Machine-learning estimates, not calculations

{"formula": "diamond-cubic silicon", "case": "diffusion of the W_Si-v_Si complex, -1 charge state", "xc": "ML-estimated r2SCAN meta-GGA", "migration barrier [eV]": 1.96}